Machine-learning estimates, not calculations

- NdGa$_{2}$(10-12) deposited on Zr$_{2}$Si(101): ML-predicted r2SCAN+rVV10 separation work 2.67 J/m²
- hexagonal Co(0001) deposited on MgH$_{2}$(110): ML-predicted r2SCAN+rVV10 (remark: this method failed a lab check: work of separation) separation work 1.99 J/m²
- BiOF(001) deposited on LaTaO$_{4}$(001): ML-predicted r2SCAN+rVV10 separation work 0.89 J/m²
- LaGa$_{2}$(0001) deposited on Cr$_{2}$AlC(10-10): ML-predicted r2SCAN+rVV10 separation work 1.93 J/m²
- TiSi$_{2}$(010) (C49 structure) with a Cu(111) overlayer: ML-predicted r2SCAN+rVV10 (remark: this method has passed no lab check, and failed one on pairs that react) ideal work of separation (W$_{sep}$) 3.13 J/m²
- P63/mmc Mo2GaC(0001) on P-3m1 CaZn2As2(10-11): ML-predicted r2SCAN+rVV10 (remark: this method failed a lab check: work of separation) separation work 2.39 J/m²
- Fm-3m Mg2Sn(110) on Fm-3m Rb2PtCl6(100): ML-predicted r2SCAN+rVV10 separation work 0.62 J/m²
- Ni$_{3}$P(110) deposited on TaNi$_{3}$(001): ML-predicted r2SCAN+rVV10 separation work 3.53 J/m²
- P4/mbm Nb3B2(100) on Pnma CuSbS2(001): ML-predicted r2SCAN+rVV10 (remark: this method failed a lab check: work of separation) separation work 3.64 J/m²
- Sc$_{2}$Si$_{2}$O$_{7}$(110) (thortveitite type) with a K(110) overlayer: ML-predicted r2SCAN+rVV10 (remark: this method failed a lab check: a work of adhesion's change between two substrates) ideal work of separation (W$_{sep}$) 0.51 J/m²
- NiMnSb(100) deposited on BaZnF$_{4}$(010): ML-predicted r2SCAN+rVV10 (remark: this method failed a lab check: work of separation) separation work 0.72 J/m²
- Fddd BaAu2P4(011) on P63/mmc WSe2(0001): ML-predicted r2SCAN+rVV10 separation work 0.35 J/m²
- HfTe$_{2}$(0001) deposited on PaIr$_{3}$(100): ML-predicted r2SCAN+rVV10 separation work 1.39 J/m²
- I41/amd MoB(001) on Fm-3m Rh(100): ML-predicted r2SCAN+rVV10 separation work 5.25 J/m²
- AgScO$_{2}$(0001) deposited on RhF$_{3}$(01-12): ML-predicted r2SCAN+rVV10 separation work 1.22 J/m²
- Cd(10-10) deposited on monoclinic BiVO$_{4}$(110): ML-predicted r2SCAN+rVV10 (remark: this method failed a lab check: work of separation) separation work 0.62 J/m²
- AlGaN$_{2}$(100) [wurtzite (11-20)] deposited on TlF(100): ML-predicted r2SCAN+rVV10 separation work 0.58 J/m²
- Cu(100) deposited on hexagonal CuAlO$_{2}$(10-10): ML-predicted r2SCAN+rVV10 (remark: this method failed a lab check: work of separation) separation work 1.08 J/m²
- ZrS(001) deposited on SmRh(111): ML-predicted r2SCAN+rVV10 separation work 1.67 J/m²
- TbVO$_{4}$(100) deposited on AgI(110): ML-predicted r2SCAN+rVV10 separation work 0.45 J/m²
- Si-terminated La$_{2}$SiO$_{5}$(010) (X1 oxyorthosilicate type) with a Na(110) overlayer: ML-predicted r2SCAN+rVV10 (remark: this method failed a lab check: a work of adhesion's change between two substrates) ideal work of separation (W$_{sep}$) 0.62 J/m²
- CoGe(100) deposited on Rh(100): ML-predicted r2SCAN+rVV10 separation work 3.94 J/m²
- cubic La(100) deposited on B$_{6}$O(01-12): ML-predicted r2SCAN+rVV10 (remark: this method failed a lab check: work of separation) separation work 3.67 J/m²
- PtCoO$_{2}$(0001) deposited on CaO(100): ML-predicted r2SCAN+rVV10 (remark: this method failed a lab check: work of separation) separation work 1.94 J/m²